# Learned estimates of DFT results for possibly hypothetical materials (not calculations)

With ML-r²SCAN, we obtain for Zn2Sn [Imm2] a predicted band-gap energy of 0.0 eV.
With ML-r²SCAN, we obtain for Ca2Zn5Ni3 [Ibam] a predicted band-gap energy of 0.0 eV.
With ML-r²SCAN, we obtain for AlNbSnC [#164] a predicted band-gap energy of 0.0 eV.
With ML-r²SCAN, we obtain for La2MnPdAs4 [#156] a predicted band-gap energy of 0.0 eV.